All values below are estimates from a machine-learned model of what the named method would give, not calculations or measurements. Some random noise has been added.

The entry for Fe at an interstitial site immediately neighbouring the P_O substitutional defect in ZrO2 (P21/c) records the ML-estimated HSE06 pair dissociation energy (energy needed to split the neutral pair into isolated neutral defects) as 3.6 eV.
ML-estimated HSE06 puts the complex binding energy (sum of the two neutral formation energies minus that of the neutral pair) for Y substituting for Ga and a vacancy left by a missing As atom on neighbouring sites in InGaAs2 (P-4m2) at 0.7 eV.
The short answer is that the ML-estimated HSE06 pair dissociation energy (energy needed to split the neutral pair into isolated neutral defects) for the nearest-neighbour configuration of a single Ag atom replacing W and N on the S sublattice in monolayer WS2 is 0.5 eV.
Property: neutral complex binding energy; system: substitutional Cr next to the W_i defect in Si; ML-estimated HSE06 value: about 2.8 eV.
ML-estimated HSE06 | a pair of adjacent defects in ZnTe comprising an extra Ti atom between lattice sites and Al at an interstitial site | pair binding energy (neutral charge states, negative if unbound) | 1.3 eV
For the Nb3Ga2/Si(110) heterointerface hosting substitutional C (remark: an idealized interface), the segregation energy (dopant energy at the best interface site minus that inside the semiconductor) expected from ML-estimated r2SCAN is -0.7 eV.
For an interface holding 4.4e14 atoms/cm² of F between Ru(0001) and Ta2C(01-12) (anti-CdI2 structure) (remark: not checked against measurements), we find the ML-estimated r2SCAN work of separation (relaxed separated slabs minus the joined interface, per unit area, with the impurity on its preferred side) to be about 2.10 J/m2.
Our ML-estimated HSE06 estimate of the association energy (energy released on pairing, with all species neutral) for the Ni interstitial directly beside the N-on-O substitution in θ-Al2O3 is 4.4 eV.
With the ML-estimated HSE06 functional, the pair binding energy (energy of the isolated neutral defects minus that of the neutral pair) for a single Si atom replacing O next to Te substituting for O in wurtzite BeO works out to about 1.3 eV.
With ML-estimated r2SCAN, the work of adhesion (energy per area to part the interface into relaxed surfaces, leaving the impurity where the energy is lower) for the interface between Nb(110) and ZrO2(100) (polar orthorhombic hafnia structure) containing 7.8 atoms/nm² of F (remark: not checked against measurements) is about 1.5 J/m².
Estimated relaxed adhesion energy (work per area to split the interface, minimized over which surface keeps the impurity) for the V(110)/bixbyite-type Y2O3(110) boundary decorated with 0.58 ML of H (remark: not checked against measurements) (ML-estimated r2SCAN): 1.03 J/m².
